| Formula | Space group | Case | Method | Remark | Result |
|---|---|---|---|---|---|
| Pnma YAlO3 (100)/Pm-3m PbTiO3 (100) heterojunction, coincidence cell 2 | - | - | ML-r²SCAN+rVV10 with HSE06 band edges | - | E_v(YAlO3) - E_v(PbTiO3) -1.2 eV |
| La5ScCu4 | P4/mmm | Sc migration by the vacancy mechanism, path: the easiest | ML-r²SCAN on a learned potential's paths | - | migration barrier 0.8 eV |
| (111) In4TeAs3 surface | P-43m, no. 215 | - | ML-RPBE | - | ΔE_H (RPBE) 0.1 eV |
| amorphous Hf15Ag26Se37Te22 | - | - | ML-r²SCAN+rVV10 | a learned potential made the glass | density 7.4 g/cc |
| Ta3Au deposited on c-BN (001) | - | - | ML-r²SCAN with HSE06 band edges | this method failed a lab check | n-type SBH 3.3 eV |
| Ba5Sr4Ca5Al4 | Cmce, no. 64 | - | ML-r²SCAN | - | E_f -0.1 eV per atom |
| Zn3Au3Sb4 | I-43d, no. 220 | - | ML-HSE06 | - | predicted VBM–CBM gap 0.0 eV |
| CuAu (101) on MoB (110) | - | - | ML-r²SCAN+rVV10 | this method failed a lab check | ideal work of separation (W_sep) 2.9 J/m² |
| (010) Mn3Ta2Te8 surface | C2/m, no. 12 | - | ML-r²SCAN | - | work function φ 4.9 eV |
| P6_3/mmc MoTe2 (0001) covered by Cmcm TiSi2 (010) | - | - | ML-r²SCAN+rVV10 | this method failed a lab check | separation work 1.0 J/m² |
| ScH2 deposited on AlP (001) | - | - | ML-r²SCAN | - | areal energy density of the interface 0.2 J/m² |
| KMgZrF7 | P1, no. 1 | - | ML-r²SCAN | - | E_f -3.8 eV per atom |